Estimates, from a fitted model

Table. ML-estimated volume per atom [Å³].
MgH8C2S2Cl2O4 = 13.48
TlAu2F7 = 15.72
Rb3CaP4FeS14 = 25.8
SrV2Zn2O8 (P-3) = 14.67
Ca4B2SO10 = 12.43
TaRe2 = 15.82
Sr1.7Ba0.3PtN2 = 19.68
La3InB = 29.2
NaMnGe2F11 = 13.53
SrMg3SnN4 = 13.90
PbH2I2O7 = 13.90
(NH4)2AgInF6 = 9.80
NaH5C2Se2O3 = 12.49
Mn2V2Co3O15 = 12.05
NaLa2(CO3)3Cl = 13.14
Gd2ZnSi3IrO12 = 11.91
Cs2CrH8Br5O4 = 19.17
C7F10Cl2N2SSe = 14.94
Na3NbCr2NiS8 = 18.90
EuPAg3 = 20.4
SrHfMg3N4 = 13.62
CdH10C3SN2O2 = 9.72
V5W18O28 = 11.36
LiBr3(H2O) = 19.59
MgH14C14Br6 = 13.83
K2Si3PtO9 = 13.86
H3PbC5I2Cl2O = 19.74
YMgSn = 25.2
Ge0.94Si0.06In7RhO8 = 15.22
Zr8GeH20I4N2O2 = 14.41
Tb2I3N = 31.3
MnC1.96Ge0.04O2N2 = 13.39